Machine-learning estimates, not calculations

C (carbon) (Fd-3m), complex of Zn on a lattice site and N on a lattice site (Zn_C–N_C) / surrogate HSE06 hybrid DFT (remark: shallow levels aren't counted) / ε(0/1−) − E_v 1.77 eV
wurtzite GaN (P63mc), interstitial Ga next to interstitial Ni / surrogate HSE06 hybrid DFT (remark: shallow levels aren't counted) / ε(0/1−) − E_v 3.14 eV
monoclinic gallium sesquioxide, complex of a F interstitial defect and Ti substituting for Ga (F_i–Ti_Ga) / surrogate HSE06 hybrid DFT (remark: shallow levels aren't counted) / ε(1+/0) − E_v 0.78 eV
ordered Hf0.5Zr0.5O2 (Pc), complex of Sr substituting for Hf and Ca substituting for Hf (Sr_Hf–Ca_Hf), ordered mixed crystal / ML-HSE06 hybrid DFT (remark: shallow levels aren't counted) / ε(2−/4−) − E_v 1.74 eV